Estimated by a model fitted to DFT

We ran surrogate r²SCAN+rVV10 on A15 Nb3Au(111) covered by hexagonal close-packed Os(0001) and found that its work of separation W_sep is 5.1 J m⁻².